- La2NbAg (R-3m): ML-r2SCAN meta-GGA unscreened plasma frequency 3.5 eV
- Sr2CuAg2 (C2/m): ML-r2SCAN meta-GGA unscreened plasma frequency 3.6 eV
- Mo1 Nb5 Sn1 (C2/c): ML-r2SCAN meta-GGA unscreened plasma frequency 3.4 eV
- Au1 Cu4 Pt3 (Cm): ML-r2SCAN meta-GGA unscreened plasma frequency 5.3 eV
- Au4 Ge3 Ir2 Y1 Zn1 (Cmmm): ML-r2SCAN meta-GGA unscreened plasma frequency 4.2 eV
- Cr8 Ta3 V1 (P3m1): ML-r2SCAN meta-GGA unscreened plasma frequency 2.9 eV
- Ge4 Rh3 Y2 Zr1 (P$\bar{4}$m2): ML-r2SCAN meta-GGA unscreened plasma frequency 3.8 eV
- La5Mg3In10Pt3 (P2/m): ML-r2SCAN meta-GGA unscreened plasma frequency 3.0 eV
- Au4 Y3 Zn7 (C2/m): ML-r2SCAN meta-GGA unscreened plasma frequency 4.1 eV
- Au3 Ca2 Co6 Ga2 Hf2 (R3m): ML-r2SCAN meta-GGA unscreened plasma frequency 2.4 eV
- Co8 Pt1 Zr3 (R3m): ML-r2SCAN meta-GGA unscreened plasma frequency 2.3 eV
- Al1 Sn1 Ti6 (P$\bar{6}$m2): ML-r2SCAN+rVV10 unscreened plasma frequency 2.0 eV
- Ca6 Ga6 Ge1 La1 Mg2 Mo1 (P4mm): ML-r2SCAN meta-GGA unscreened plasma frequency 3.1 eV
- In9 Pd6 Sc1 Y2 Zn7 (P3m1): ML-r2SCAN meta-GGA unscreened plasma frequency 4.2 eV
- ThRe4Si5Au9 (Pmc21): ML-r2SCAN meta-GGA unscreened plasma frequency 2.2 eV
- Ca1 Ir1 Mg3 (P2$_{1}$/m): ML-r2SCAN meta-GGA unscreened plasma frequency 4.0 eV